Estimates, from a fitted model

Columns: ML-estimated bulk modulus [GPa]; ML-estimated isotropic shear modulus [GPa]; ML-estimated enthalpy of formation [eV atom⁻¹]; ML-estimated highest optical mode frequency [meV]; ML-estimated Debye θ [K]
CeSn2.1Sb0.9 | 62 30.6 -0.71 20 207
Cd2O4Si0.92Ge0.08 | 124 41.8 -2.12 120 380
CaAu2F8 | 19.5 11.7 -1.95 77 187
Cu1.8Ni0.2O | 119 13.0 -0.65 76 203
CrSrTe4 | 36.2 15.8 -0.73 29 174
CrOF | 126 73 -2.65 85 559
CdCoRuPt | 192 62 -0.03 27 256
GaH3 | 8.8 7.9 0.17 310 257
MgGa2As4Se10 | 26.0 14.7 -0.46 41 195
CeCoSi5 | 120 74 -0.51 55 476
F | 4.01 3.52 -0.22 140 157
EuCo3S4 | 73 38.6 -0.95 47 316
ZrWRh | 208 72 -0.42 33 291
Ta0.8V0.2 (space group Im-3m) | 182 64 -0.02 27 256
La2ScTiO6 | 149 64 -3.70 82 459
Ti3Cl7 | 17.6 13.2 -1.84 48 226
Y0.95Tb0.05Se (space group Fm-3m, cubic) | 83 34.5 -2.08 27 251
Tl2Zn2Cl10Se | 15.7 7.0 -1.00 46 149
FeBrO | 32.6 18.7 -1.25 76 234
WSeBr4 | 12.1 7.2 -0.52 42 117
Cr2Y3C | 80 37.4 -0.22 59 301
Mg0.84Fe0.16O | 163 111 -2.81 67 813
TiTeF | 39.1 24.3 -2.04 48 229
Y5Fe3 (space group I4/mcm) | 56 19.3 -0.06 25 229